Estimated by a model fitted to DFT

HfO2 [Pca21], manganese replacing a hafnium atom paired with a Si_Hf substitution
functional: ML-estimated HSE06
binding energy of the complex formed via Mn_Hf(+2) + Si_Hf(+1) → Mn_Hf–Si_Hf(+3): 0.45 eV

4H-SiC, nearest-neighbor pair of bismuth substituting for carbon and boron in place of one silicon atom
functional: ML-estimated HSE06
neutral complex dissociation energy: 4.49 eV

hexagonal GaN, K substituting for Ga immediately neighbouring the O interstitial
functional: surrogate HSE06
binding energy of the complex formed via K_Ga(-1) + O_i(0) → K_Ga–O_i(-1): 1.2 eV

θ-Al2O3, complex of Ag substituting for Al and Na substituting for Al
functional: ML-predicted HSE06
binding energy with pair and constituents neutral: 1.05 eV

monoclinic Ga2O3, vacancy of O next to interstitial Be
functional: ML-predicted HSE06
defect-pair binding energy for v_O(+2) + Be_i(+2) → v_O–Be_i(+4): -1.09 eV

silicon, Pd on Si's site next to Sb on Si's site
functional: surrogate HSE06
binding energy (positive if they attract) (between neutral defects): 0.85 eV